Output of a DFT surrogate for known or invented materials (not calculations).

At the ML-DFT (r2SCAN) level, RuAu$_8$Ge$_7$As$_{12}$P$_4$ (P1, no. 1) shows a bulk modulus of 81 GPa. According to ML-DFT (r2SCAN), La$_{14}$Fe$_7$HgMo$_8$O$_{46}$ (P2$_1$/c, no. 14) (temperature: 300) has a mean lattice thermal conductivity with one isotope of each element at 300 K by the Boltzmann equation in r2SCAN of 2.5 W/(m K).